{"formula": "Sc14Ti2PdS7N8", "sg": "P3m1", "xc": "ML-HSE06", "predicted energy gap [eV]": 0.0}
{"formula": "Rb5(BF4)2F4", "sg": "P-1", "xc": "ML-HSE06", "optical permittivity ε_opt": 1.9}
{"formula": "1L MoSSe (Se side down)/TiS2", "xc": "ML-r2SCAN+rVV10 with HSE06 band edges", "remark": "this method failed a lab check", "φ_Bn [eV]": 1.8}
{"formula": "sodium radium zinc fluoride (Na4RaZn3F12)", "sg": "Im-3m", "xc": "ML-r2SCAN", "predicted energy gap [eV]": 4.6}
{"formula": "CuAg3P2Au3", "sg": "I4/mmm", "xc": "ML-r2SCAN", "shear modulus [GPa]": 24}
{"formula": "Cs4Al3Cd9P4Ir16", "sg": "C2/m", "xc": "ML-r2SCAN+rVV10", "B_0 [GPa]": 55}
{"formula": "titanium tin nitride (Ti4SnN2)", "sg": "Cmcm", "xc": "ML-r2SCAN", "formation energy from the elements [eV per atom]": -1.3}
{"formula": "Y4PtAg2Ga intermetallic", "sg": "R-3m", "xc": "ML-r2SCAN", "formation energy from the elements [eV per atom]": -0.7}
{"formula": "magnesium palladium antimonide (Mg5Pd5Sb)", "sg": "P3m1", "xc": "ML-r2SCAN", "unscreened plasma frequency [eV]": 4.6}
{"formula": "cubic ZrN(100) grown on phase III KNO3(11-20)", "xc": "ML-r2SCAN+rVV10", "remark": "this method failed a lab check", "work of separation [J m⁻²]": 2.0}
{"formula": "N3Al", "sg": "Fm-3m", "case": "N–Al antisite pair, charge: 0", "xc": "ML-r2SCAN", "swap energy ΔE_swap for two nearby atoms [eV]": 5.7}
{"formula": "SrSnO3/AgTaO3 on SrSnO3(001)", "xc": "an ML model of a dielectric-dependent hybrid + SOC", "remark": "this method failed a lab check", "valence band step from AgTaO3 to SrSnO3 [eV]": -1.1}
{"formula": "BeSiAsP", "sg": "I2_12_12_1", "case": "(001) surface plane, from the bulk band edges", "xc": "ML-HSE06", "ionisation energy [eV]": 6.0}
{"formula": "VPO4·H2O", "sg": "C2/c", "case": "H and P on each other's sites, charge: 0", "xc": "ML-r2SCAN", "swap energy ΔE_swap for two nearby atoms [eV]": 4.6}
{"formula": "LaW3 intermetallic", "sg": "Cm", "xc": "ML-r2SCAN", "shear modulus [GPa]": 52}
{"formula": "1L GeSe/ZrSiS", "xc": "ML-r2SCAN+rVV10", "unrelaxed work of adhesion [J m⁻²]": 0.4}